Surrogate-model predictions

[ML-predicted DFT-HSE06] 4H-SiC [P63mc], vanadium (V, which isn't a vacancy) on C's site next to vanadium (V, which isn't a vacancy) on Si's site: binding energy (positive if they attract) (vanadium_C(0) + vanadium_Si(0) → vanadium_C–vanadium_Si(0)) = 1.58 eV
[ML-predicted r2SCAN] GaAs [F-43m], O(As) diffusing via V(As) with charge -2, zinc-blende: migration barrier = 2.68 eV
[estimated HSE06] bulk 2H-WS2, F_S-Fe_i complex: neutral complex dissociation energy = 0.9 eV
[ML-HSE06] cubic Y2O3, substitutional Hf on the Y site immediately neighbouring the Zn-on-Y substitution (remark: shallow levels aren't counted): (0/-2) level measured from the valence band maximum = 5.17 eV
[surrogate HSE06 hybrid DFT] Si, complex formed by a silicon self-interstitial and the vanadium interstitial: binding energy E_b (> 0 is attractive) for Si(i)[0] + vanadium(i)[0] -> (Si(i)–vanadium(i))[0] = 2.46 eV
[surrogate r2SCAN] ZnTe [F-43m], +3 state of Al_i, zinc-blende: migration barrier = 0.91 eV
[surrogate HSE06] anatase TiO2 [I41/amd], 1NN complex of Sr on the Ti sublattice with Y substituting for Ti (remark: shallow levels aren't counted): -1/-3 ionization level above the VBM = 1.49 eV
[estimated r2SCAN] CoSi2, Ba_Co–V_Co pair, fluorite-type: migration barrier = 2.97 eV
[surrogate HSE06] monoclinic HfO2, complex of manganese replacing a hafnium atom and phosphorus at an oxygen site: binding energy (positive if they attract) (Mn_Hf(-2) + P_O(-1) → Mn_Hf–P_O(-3)) = 0.05 eV
[ML-estimated r2SCAN] Al2O3 [C2/m], As hopping via vacancies, θ-phase, on O's site, paired with a vacancy of O, charge -1: activation energy for migration = 4.17 eV
[ML-predicted r2SCAN] MoS2 [P63/mmc], Ni atom at an interstitial site [+1], bulk 2H: migration enthalpy = 0.72 eV
[ML-estimated HSE06] alpha-quartz GeO2 [P3121], N occupying one O site paired with substitutional Na on the Ge site at nearest-neighbour distance (remark: shallow levels aren't counted): transition level below conduction band (+1/0) = 3.58 eV